Values estimated by a neural network for real and hypothetical materials.

Formula	Space group	Case	Theory	Remark	Result
amorphous Ga10Si7S64Se19	-	-	ML-r²SCAN+D3	a learned potential made the glass	formation energy -0.20 eV/atom
La5Ag2Al	I4/mcm	(102) surface	ML-RPBE	-	adsorption energy of H by RPBE -0.80 eV
ScPdSi	Pnma	-	ML-DFT (r2SCAN)	-	plasma frequency 3.58 eV
Fe	Fm-3m	gold dissolved at low concentration	ML-DFT (r2SCAN)	-	heat of solution from its element 1.07 eV
InGaN2(010) (Pmc21) [wurtzite (10-10)] on a CaZn2As2(0001) (P-3m1) substrate	-	-	ML-r²SCAN+rVV10 with HSE06 band edges	-	valence offset (film less substrate) -1.30 eV
Dy4PdMg3	Cmcm	-	ML-DFT (r2SCAN)	-	bulk modulus 50.7 GPa
RhPb/InGaP2(001)	-	-	ML-DFT (r2SCAN)	-	interface energy 0.32 J/m²
InAlAs (In content 56.25%)/InAlAs (In content 87.5%) interface on In0.75Al0.25As(001)	-	-	ML-HSE06+SOC	this method failed a lab check	electron barrier from the first layer into the second -0.41 eV